Predictions of a model fitted to DFT for real and hypothetical materials (not calculations).

compound & symmetry & method & resistivity times mean free path along worst axis [×10⁻¹⁶ Ω m²] \\
\hline
Zr2VPt & P4/mmm & ML-DFT (r2SCAN) & 20.3 \\